Surrogate-model predictions

Task: estimate the ML-predicted r2SCAN+rVV10 result for Pm-3m LiTl(110) on P42/mnm ZnSb2O6(101) (remark: this method failed a lab check: work of separation).
Answer: interface separation energy 2.17 J m-2

Task: estimate the ML-predicted r2SCAN+rVV10 result for Fm-3m Li2O(111) on C2/c Ba2ZnO3(010).
Answer: interface separation energy 0.53 J m-2

Q: What does ML-predicted r2SCAN+rVV10 give for P63/mmc Co(0001) on top of R-3 CaPdF6(10-11) (remark: this method failed a lab check: work of separation)?
A: The interface separation energy is 2.47 J m-2.

Q: What does ML-predicted r2SCAN+rVV10 give for Im-3m Ta(100) on top of P63/mmc Be(0001)?
A: The interface separation energy is 3.66 J m-2.